Compound; Functional; Remark; Volumetric mass density [g/cm^3]
amorphous La16Se52S32; ML-r2SCAN+rVV10; a learned potential made the glass; 4.27
glassy Si0.44K0.36P0.13Na0.07O1.42; ML-r2SCAN+rVV10; a learned potential made the glass; 2.36
non-crystalline W0.86Mo0.14; ML-r2SCAN; a learned potential made the glass; 16.61
amorphous Sb47Te16S37; ML-r2SCAN+rVV10; a learned potential made the glass; 4.91
glassy Si0.61Mg0.26Sr0.13O1.61; ML-r2SCAN+rVV10; a learned potential made the glass; 2.86
amorphous P69Hf31 oxide; ML-r2SCAN+rVV10; a learned potential made the glass; 4.11
glassy Ga0.79Zn0.21Ox; ML-r2SCAN+rVV10; a learned potential made the glass; 5.25
glassy In0.72Zn0.18Zr0.1O1.46; ML-r2SCAN+rVV10; a learned potential made the glass; 6.55
glassy Ta0.65Ti0.35O2.33; ML-r2SCAN+rVV10; a learned potential made the glass; 6.54
amorphous Co51Hf20P14Fe15; ML-r2SCAN; a learned potential made the glass; 10.08
glassy Zr0.54Ta0.26Ti0.2O2.13; ML-r2SCAN+rVV10; a learned potential made the glass; 5.98
glassy Sn0.48Si0.42Zr0.1Ox; ML-r2SCAN+rVV10; a learned potential made the glass; 4.53